Machine-learning estimates for known or invented materials.

[ML-r2SCAN meta-GGA] Zn7Ir3Rh2Au3 in C2, #5: estimated Eg = 0.00 eV
[ML-r2SCAN meta-GGA] tetrafluorogermane in Fdd2, #43 (remark: without LO-TO splitting): highest optical phonon frequency at Γ = 791 cm^-1
[ML-r2SCAN with HSE06 band edges] Mg8Si7PoF48 in P-1, #2, Ti atom occupying a F lattice site (Ti_F), in the growth limit that most favours this defect (remark: further charges may be stable): defect formation energy with EF halfway between the VBM and CBM = 4.33 eV
[ML-r2SCAN+U+rVV10] MnAl2Cl8 in C2/c, #15, (201) slab, from the bulk band edges: VBM depth below vacuum = 7.95 eV
[ML-r2SCAN meta-GGA] amorphous Hf0.52Zr0.22Al0.17Ba0.09OxNy (N/(N+O) = 0.28) (remark: a learned potential made the glass): static dielectric constant ε0 = 19.7
[ML-r2SCAN+rVV10] MnY10Te7 in P-3m1, #164: bulk modulus B = 60 GPa
[ML-HSE06 hybrid DFT] sodium scandium telluride NaScTe2 in R-3m, scandium-on-sodium antisite defect (remark: further charges may be stable): (+/0) thermodynamic transition level above the valence band edge = 1.32 eV
[ML-r2SCAN meta-GGA] TiHf2C6 in R-3m, #166: E_f = -0.41 eV/atom
[ML-r2SCAN meta-GGA] Na2ZnTiO4 in I-4, #82, (120) slab: surface energy γ = 0.89 J m-2
[ML-r2SCAN meta-GGA] Sc3Ti2Ta2S2 in I4/mmm, #139: estimated Eg = 0.00 eV
[ML-r2SCAN meta-GGA] Ti2NiP in P2_1/m, #11, neutral Ti monovacancy (V_Ti), Ti-rich growth conditions: formation energy E_f = 3.13 eV
[ML-r2SCAN meta-GGA] TbCoGeH2 in P6_3/mmc, #194, (30-31) slab: WF = 3.87 eV